Values estimated by a neural network for possibly hypothetical materials (not first-principles results)

According to ML-r2SCAN meta-GGA, RhSnScY<sub>2</sub> [#156] has a predicted energy gap of 0.00 eV.

At the ML-r2SCAN meta-GGA level, Co<sub>5</sub>Zr<sub>2</sub>B<sub>4</sub> [#69] shows a predicted energy gap of 0.00 eV.